## SrAu5Zn (space group Imm2, no. 44)
ML-r²SCAN results
compression modulus: 96 GPa

## Cs2Mg2Cd4S7 (space group P2/c, no. 13)
ML-r2SCAN+rVV10 results
compression modulus: 33.2 GPa

## Sc2Sn2O7 (space group Fd-3m, no. 227)
ML-r2SCAN+rVV10 results
compression modulus: 204 GPa

## KUMnTe5 (space group Pmma)
ML-r2SCAN+rVV10 results
compression modulus: 30.1 GPa